These calculated values have been blurred a little, so none is exact

periclase (MgO), N_O-Na_Mg pair by approximate HSE06 → transition level above valence band (+3/0) 1.04 eV
ZrSiO4 in I41/amd, Al on Si's site next to N on O's site by approximate HSE06 (remark: Al_Si–N_O(+4) has rearranged away from the named sites) → transition level above valence band (+4/+3) 1.46 eV
monoclinic ZrO2, single O vacancy directly beside the Ga_Zr substitutional defect by approximate HSE06 → +1/-1 ionization level above the VBM 3.91 eV
polar orthorhombic HfO2 in Pca21, C_O substitution by approximate HSE06 (remark: the host may rearrange around C_O(+4)) → thermodynamic charge transition level (+4/+3) from the valence band 2.91 eV
bixbyite Sc2O3, Zr-on-Sc substitution directly beside the Sc vacancy by approximate HSE06 (remark: at or just beyond a band edge in HSE06) → transition level above valence band (-2/-4) 5.54 eV
2H-AlN, 1NN complex of Mg occupying one Al site with Be substituting for Al by approximate HSE06 → energy of the 0/-1 transition above the valence band top 0.97 eV
bulk hexagonal BN, single B atom replacing N adjacent to the Al-on-B substitution by approximate HSE06 → energy of the -1/-2 transition above the valence band top 4.81 eV
wurtzite GaN, N vacancy by approximate HSE06 (remark: at or just beyond a band edge in HSE06) → location of ε(0/-1) above the valence band edge 3.54 eV